Estimated by a model fitted to DFT

ML-estimated r2SCAN+rVV10 predicts that an α-Al(111)/rhombohedral KErTe2(10-14) junction (remark: this method failed a lab check: work of separation) has a work of separation of 0.57 J/m².